# Values estimated by a neural network for known or invented materials (not calculations)

Compound	Symmetry	Method	Estimated band gap [eV]
AlNi8BS16	P4/mmm	ML-HSE06 hybrid DFT	0.06